{"compound": "CsLaO2", "space_group": "Fdd2", "method": "ML-r2SCAN meta-GGA", "formation enthalpy [eV atom⁻¹]": -2.73}
{"compound": "(011̄1)-oriented trigonal F₆K₂Si surface", "space_group": "P3̄m1", "system": "from the bulk band edges", "method": "ML-r2SCAN meta-GGA", "ionization potential [eV]": 9.06}
{"compound": "triclinic C₁₀H₆F₄I₂N₂S", "space_group": "P1̄", "method": "ML-r2SCAN+rVV10", "K0 [GPa]": 11.9}
{"compound": "Cr(110) on LaScO3(010) (orthorhombic perovskite structure)", "method": "ML-r2SCAN+rVV10", "remark": "this method failed a lab check", "ideal work of separation (W_sep) [J m-2]": 1.91}
{"compound": "orthorhombic C₃Nb₂RhTi₆", "space_group": "Cmc2₁", "system": "neutral Nb vacancy defect, under niobium-rich conditions", "method": "ML-r2SCAN meta-GGA", "E_f [eV]": 4.04}
{"compound": "P6₃/mmc WS₂(0001)/I4/mmm Sr₄As₂O(001) interface", "method": "ML-r2SCAN+rVV10 with HSE06 band edges", "valence band offset of WS₂ with respect to Sr₄As₂O [eV]": -0.76}
{"compound": "amorphous SiO2/HfO2 with an oxide layer of 50% La and 50% W, at 3.6×10¹⁴ cations/cm²", "method": "ML-r2SCAN meta-GGA", "remark": "a learned potential made the glass; this method failed a lab check; the HfO2 is largely crystalline", "threshold voltage shift [V]": -0.418}
{"compound": "Ta3Rh", "space_group": "Pm-3n", "system": "(310) surface", "method": "ML-r2SCAN+rVV10", "workfunction [eV]": 4.24}
{"compound": "trigonal Br₆CsSnV", "space_group": "P312", "method": "ML-HSE06 hybrid DFT", "estimated Eg [eV]": 1.12}
{"compound": "orthorhombic LaO₂", "space_group": "Pnma", "system": "O diffusion via vacancies, path: the easiest", "method": "ML-r2SCAN+U on a learned potential's paths", "migration energy barrier [eV]": 0.68}
{"compound": "amorphous Te-Ge-Sb (30 at.% Ge and 9 at.% Sb, balance Te)", "method": "ML-r2SCAN with HSE06's shift", "remark": "a learned potential made the glass; this method failed a lab check", "estimated optical band gap (Tauc) [eV]": 0.47}
{"compound": "Td-WTe₂–ZrNCl monolayer interface", "method": "ML-r2SCAN+rVV10 with HSE06 band edges", "remark": "this method failed a lab check", "electron Schottky barrier [eV]": 0.21}
{"compound": "tetragonal Fe₁₂N₃Pd₄", "space_group": "P4/mmm", "system": "neutral N vacancy defect, under nitrogen-rich conditions", "method": "ML-r2SCAN meta-GGA", "E_f [eV]": 0.79}
{"compound": "Ag(111)/OsB₂(110) interface", "method": "ML-r2SCAN+rVV10", "remark": "this method failed a lab check", "ideal work of separation (W_sep) [J m-2]": 2.44}
{"compound": "rhombohedral F₇LiSc₂", "space_group": "R3̄m", "method": "ML-r2SCAN meta-GGA", "shear elastic modulus [GPa]": 39.6}
{"compound": "rhombohedral Ge₂NaO₁₂V₃", "space_group": "R3̄c", "method": "ML-r2SCAN meta-GGA", "static relative permittivity": 10.8}
{"compound": "amorphous zirconium calcium silicon oxide (Ca/(Zr+Ca+Si) = 0.25, Si/(Zr+Ca+Si) = 0.07)", "method": "ML-r2SCAN+rVV10", "remark": "a learned potential made the glass", "elastic modulus [GPa]": 114}
{"compound": "cubic Ga₁₂IrY₄", "space_group": "Im3̄m", "method": "ML-r2SCAN meta-GGA", "estimated Eg [eV]": 0.00}
{"compound": "amorphous La51Al41As8 oxide", "method": "ML-HSE06 hybrid DFT", "remark": "a learned potential made the glass", "estimated band gap including tail states [eV]": 5.10}
{"compound": "MgPtO3", "space_group": "R-3", "method": "ML-r2SCAN meta-GGA", "effective mass of electrons [mₑ]": 2.62}
{"compound": "hexagonal In₂K₃Na₃O₁₂Rh₂Sc₂", "space_group": "P6₃/m", "system": "temperature: 300 K", "method": "ML-r2SCAN meta-GGA", "lattice thermal conductivity κl in the absence of isotopic disorder [W m-1 K-1]": 5.6}
{"compound": "monoclinic CdSSeZn", "space_group": "Cc", "method": "ML-r2SCAN+rVV10", "remark": "without LO-TO splitting", "highest phonon wavenumber at q = 0 (without LO–TO splitting) [cm⁻¹]": 296}
{"compound": "(0 0 1)-oriented tetragonal O₂Sc₂Se surface", "space_group": "I4/mmm", "system": "from the bulk band edges", "method": "ML-r2SCAN meta-GGA", "ionization potential [eV]": 6.52}
{"compound": "orthorhombic Cd₅OSe₄", "space_group": "Cmc2₁", "method": "ML-r2SCAN+rVV10", "remark": "without LO-TO splitting", "highest phonon wavenumber at q = 0 (without LO–TO splitting) [cm⁻¹]": 405}